Approximate values from a learned model (not calculations).

When monoclinic BiClS₂Sn [C2/m, No. 12] is calculated with ML-DD-r²SCANH with spin-orbit coupling, the estimated band gap E_g is 1.18 eV.